1. Hf(0001)–PbF2(111) interface: ML-r2SCAN+rVV10 (remark: this method failed a lab check) work of separation 2.34 J/m²
2. Zr3RuC4 (Immm), (010) surface: ML-r²SCAN surface energy 1.70 J/m²
3. a-Al0.94Hf0.06O1.17N0.24: ML-r²SCAN (remark: a learned potential made the glass) static dielectric constant 9.6
4. YLu2MnAuO6 (P-1): ML-r²SCAN estimated band gap 1.67 eV